Estimates for ideal, clean interfaces

rhombohedral Zr3O(11-23)/tetragonal Mo3B2(100) stack by estimated r2SCAN+rVV10 -> work of separation 4.6 J/m²
cubic LaPd3(111)/tetragonal Bi2O2Te(112) stack by estimated r2SCAN+rVV10 (remark: this method failed a lab check: work of separation) -> work of separation 1.81 J/m²
hexagonal Ru(10-10)/bcc Mo(110) stack by estimated r2SCAN+rVV10 -> work of separation 5.78 J/m²
C2/m TaAs2(10-1) on Fm-3m Ca(111) by estimated r2SCAN+rVV10 -> work of separation 2.3 J/m²
Im-3m Ta(110) on P63/mmc TlInS2(10-10) by estimated r2SCAN+rVV10 (remark: this method failed a lab check: work of separation) -> work of separation 2.12 J/m²
cubic SrPd2(100)/Heusler Co2MnGe(100) stack by estimated r2SCAN+rVV10 -> work of separation 3.28 J/m²
C40 NbGe2(10-10)/cubic Cu3TaSe4(110) stack by estimated r2SCAN+rVV10 (remark: this method failed a lab check: work of separation) -> work of separation 1.22 J/m²
cubic TiIr3(111)/tetragonal SnO(001) stack by estimated r2SCAN+rVV10 (remark: this method failed a lab check: work of separation) -> work of separation 1.87 J/m²
orthorhombic YSi(111)/PbFCl-type LaSF(001) stack by estimated r2SCAN+rVV10 (remark: this method failed a lab check: work of separation) -> work of separation 0.99 J/m²
B2 ErMg(100)/trigonal Tm2O2S(01-11) stack by estimated r2SCAN+rVV10 (remark: this method failed a lab check: work of separation) -> work of separation 2.39 J/m²
cubic Cu3Au(110)/cubic Bi4Si3O12(110) stack by estimated r2SCAN+rVV10 (remark: this method failed a lab check: work of separation) -> work of separation 1.01 J/m²
Pm-3m MgPd(110) on Fm-3m LaMg3(110) by estimated r2SCAN+rVV10 -> work of separation 2.14 J/m²
Y(0001) in contact with SrF2(110) by estimated r2SCAN+rVV10 (remark: this method failed a lab check: a work of adhesion's change between two substrates) -> work of separation 0.82 J/m²
tetragonal TiH2(101)/hexagonal Ru(10-10) stack by estimated r2SCAN+rVV10 -> work of separation 4.26 J/m²
RuAl(110) on Ti-ended Ti5Si3(0001) (Mn5Si3 structure) by estimated r2SCAN+rVV10 (remark: this method has passed no lab check, and failed one on pairs that react) -> work of separation 3.68 J/m²
hexagonal Ru(10-11)/tetragonal Hf2Si(211) stack by estimated r2SCAN+rVV10 -> work of separation 5.23 J/m²